ML estimates for known or invented materials

Formula  Symmetry  System  Method  Estimated gap at face [eV]
monoclinic RaCO3  P21/m  (1 0 1) face  ML-r²SCAN+rVV10  4.5
tetragonal Y2GeSe  I-42d  (0 0 1) face  ML-DFT (r2SCAN)  0.4
orthorhombic Ca2Sn  Pnma  (1 0 0) face  ML-DFT (r2SCAN)  0.3
tetragonal Sr2Ca2P2O  I4/mmm  (0 0 1) face  ML-r²SCAN+rVV10  1.4
Ba3CaTa16O44  I4/mmm  (110) surface  ML-DFT (r2SCAN)  2.7
rhombohedral Mg26O25  R-3  (10-11) face  ML-DFT (r2SCAN)  1.4
Ba2La2O5  P21  (10-2) surface  ML-DFT (r2SCAN)  2.9
triclinic CaPdGeO5  P-1  (1 0 0) face  ML-DFT (r2SCAN)  0.4
cubic Cs3BiTe3  P213  (1 1 0) face  ML-r²SCAN+rVV10  1.6
monoclinic Na2Sc6Co3S13  C2  (1 0 1) face  ML-DFT (r2SCAN)  0.6
orthorhombic Ca2SiO4  Ibca  (1 1 1) face  ML-DFT (r2SCAN)  3.4
monoclinic Sc3O3N  P21/m  (0 0 1) face  ML-DFT (r2SCAN)  1.8